Learned estimates of DFT results for known or invented materials (not calculations).

Task: estimate the ML-DFT-r2SCAN result for RuMgP in Cmcm.
Answer: density 5.65 g/cm³

Q: What does ML-DFT-HSE06 give for GaCuH2I2 in No. 29?
A: The density is 4.28 g/cm³.

Q: What does ML-DFT-r2SCAN give for the Bi-Y-Al compound Bi3Y3Al8 in No. 71?
A: The density is 5.73 g/cm³.

Task: estimate the ML-DFT-r2SCAN result for As15C24N13 in No. 174.
Answer: density 2.69 g/cm³

Task: estimate the ML-r2SCAN+rVV10 result for Co4GaS8 (cobalt gallium sulfide) in No. 216.
Answer: density 4.38 g/cm³

Task: estimate the ML-r2SCAN+rVV10 result for ordered NbTe1.5S0.5 in No. 156.
Answer: density 6.55 g/cm³

Q: What does ML-DFT-r2SCAN give for the Hf-Mn-Zn compound Hf3Mn2Zn4 in No. 12?
A: The density is 10.2 g/cm³.

Q: What does ML-DFT-r2SCAN give for La3MgGaSnPt6 in R3m?
A: The density is 11.6 g/cm³.

Task: estimate the ML-DFT-r2SCAN result for the Zn-Sn compound ZnSn in No. 194.
Answer: density 6.99 g/cm³

Q: What does ML-r2SCAN+U give for Zn2Ni3SbO8 in No. 166?
A: The density is 6.22 g/cm³.

Task: estimate the ML-r2SCAN+rVV10 result for Li3Pu2UTe6 (lithium plutonium uranium telluride) in No. 12.
Answer: density 7.12 g/cm³

Task: estimate the ML-DFT-r2SCAN result for Co5Pd10B (cobalt palladium boride) in No. 79.
Answer: density 10.5 g/cm³

Q: What does ML-DFT-r2SCAN give for YSc2In6Mo2N13 in P-1?
A: The density is 5.97 g/cm³.

Task: estimate the ML-DFT-r2SCAN result for Ca(BF4)2 in Fddd.
Answer: density 2.60 g/cm³

Task: estimate the ML-r2SCAN+U result for LaNiInPtO6 in No. 143.
Answer: density 8.03 g/cm³

Task: estimate the ML-DFT (LDA) result for Y4Al4V2FeNi5 in No. 25.
Answer: density 6.00 g/cm³